Estimates, from a fitted model

Columns: ML-estimated formation enthalpy [eV atom⁻¹]; ML-estimated bulk modulus [GPa]; ML-estimated elastic modulus [gigapascals]; ML-estimated mean atomic volume [Å³ per atom]
Na6Tb2Sn3O2F20: -3.15 56 61 13.64
Cr2Ge3: -0.09 102 152 14.42
CrBr4: -0.86 13.9 21.6 28.2
RbB3: -0.06 65 121 15.13
Ag2PBrO3: -1.39 54 34.7 15.90
BaEr2Mn2CdO9: -2.77 150 173 12.36
PCu2: -0.13 118 118 13.04
Ni0.9Cu0.1Al2O4 (Fd-3m): -2.83 208 222 9.41